Estimates, from a fitted model

# ML-estimated fundamental gap [eV]; ML-estimated bulk modulus [GPa]; ML-estimated Debye temperature [kelvin]
BaSmFeO₄: 2.20 130 397
CuV₄O₁₁ (No. 2): 1.54 68 435
Nd1.12Ce0.88Hf2O7: 3.19 170 436
Mn₀.₅₄Zn₀.₄₆GeN₂: 2.62 170 532
BiS₀.₆ClO₀.₄: 1.95 39 179
GeS₀.₇O₀.₃: 1.78 32 262
K₂Mo₂Te₂O₁₁: 3.50 38 272
OsSbO: 1.11 190 383
AgZn₂AlS₄: 3.25 75 310
In₂FeS₃.₈₃Se₀.₁₇: 1.39 55 258
WSe₀.₅Te₁.₅: 0.72 41 170
Sc₂FeSe₄: 1.25 66 261
ZnNiSO: 1.72 80 328
Bi₂Ga₂Al₂O₉: 2.99 110 427
LiV₀.₀₁As₀.₉₉H₂O₂: 3.90 19 298
Sr₂ScAlO₅: 5.59 120 503